compound & method & remark & unrelaxed work of adhesion [J/m2] \\
\hline
largely disordered La3Ir gate electrode on amorphous SiO2 & ML-r²SCAN & a learned potential made the glass & 3.08 \\
AuGe gate electrode on amorphous Al2O3 & ML-r²SCAN & a learned potential made the glass & 0.65 \\
Ru3S on amorphous ZrO2 & ML-r²SCAN & a learned potential made the glass & 1.27 \\
Sr3Fe gate electrode on amorphous HfO2 & ML-r²SCAN & a learned potential made the glass & 2.55 \\
Tc3Ir gate electrode on amorphous HfSiO4 & ML-r²SCAN & a learned potential made the glass & 1.44 \\
largely disordered AlHf on amorphous Al2O3 & ML-r²SCAN & a learned potential made the glass & 2.97 \\
crystalline OsPt gate electrode on amorphous HfO2 & ML-r²SCAN & a learned potential made the glass & 1.60 \\
crystalline Mo3HfPt4 gate electrode on amorphous HfO2, with 7 interfacial O atoms per nm² & ML-r²SCAN & a learned potential made the glass & 3.38 \\
crystalline Ta3ZrC4 gate electrode on amorphous Al2O3, with 4.5 interfacial O atoms per nm² & ML-r²SCAN & a learned potential made the glass & 2.43 \\
crystalline Nb3Re gate electrode on amorphous ZrO2, with 4.5 interfacial O atoms per nm² & ML-r²SCAN & a learned potential made the glass & 3.61 \\
Pt3Au gate electrode on amorphous HfO2, with 2 interfacial O atoms per nm² & ML-r²SCAN & a learned potential made the glass & 1.90 \\
largely disordered BeTa gate electrode on amorphous Al2O3, with 2 interfacial O atoms per nm² & ML-r²SCAN & a learned potential made the glass & 3.16 \\
Ta3Pt gate electrode on amorphous HfO2 & ML-r²SCAN & a learned potential made the glass & 3.34 \\
MgNi gate electrode on amorphous HfO2 & ML-r²SCAN & a learned potential made the glass & 2.03 \\
largely disordered AlHf gate electrode on amorphous ZrO2, with 2 interfacial O atoms per nm² & ML-r²SCAN & a learned potential made the glass & 3.76 \\
crystalline HfAlC2 on amorphous ZrO2 & ML-r²SCAN & a learned potential made the glass & 3.66 \\
Lu3Ti gate electrode on amorphous SiO2 & ML-r²SCAN & a learned potential made the glass & 3.62 \\
crystalline Ta3MoC4 gate electrode on amorphous HfSiO4 & ML-r²SCAN & a learned potential made the glass & 1.17 \\
AlLu gate electrode on amorphous HfO2 & ML-r²SCAN & a learned potential made the glass & 3.29 \\
crystalline ZrAlPd2 gate electrode on amorphous HfO2 & ML-r²SCAN & a learned potential made the glass & 2.84 \\
Ta3Ir gate electrode on amorphous ZrO2 & ML-r²SCAN & a learned potential made the glass & 3.69 \\
crystalline Sc3TiN4 gate electrode on amorphous ZrO2 & ML-r²SCAN & a learned potential made the glass & 2.12 \\
VGa gate electrode on amorphous SiO2 & ML-r²SCAN & a learned potential made the glass & 0.26 \\
crystalline V3OsN4 gate electrode on amorphous HfO2 & ML-r²SCAN & a learned potential made the glass & 1.98 \\
crystalline WCr gate electrode on amorphous HfO2, with 4.5 interfacial O atoms per nm² & ML-r²SCAN & a learned potential made the glass & 2.92 \\
CoPt gate electrode on amorphous HfO2, with 4.5 interfacial O atoms per nm² & ML-r²SCAN & a learned potential made the glass & 2.45 \\
crystalline WZrN2 gate electrode on amorphous Al2O3, with 2 interfacial O atoms per nm² & ML-r²SCAN & a learned potential made the glass & 2.97 \\
Hf3Ru gate electrode on amorphous HfSiO4, with 2 interfacial O atoms per nm² & ML-r²SCAN & a learned potential made the glass & 2.75 \\
BaCo gate electrode on amorphous Al2O3 & ML-r²SCAN & a learned potential made the glass & 1.94 \\
crystalline TiVC2 gate electrode on amorphous ZrO2 & ML-r²SCAN & a learned potential made the glass & 1.50 \\
crystalline Ta3TiN4 gate electrode on amorphous HfO2 & ML-r²SCAN & a learned potential made the glass & 1.28 \\
crystalline Nb3TiN4 gate electrode on amorphous HfO2, with 7 interfacial O atoms per nm² & ML-r²SCAN & a learned potential made the glass & 4.23 \\